Within ML-hybrid DFT (HSE06), NH4ErF4 (P42/mbc) is found to have an electronic part of the relative permittivity (εel) of 2.27.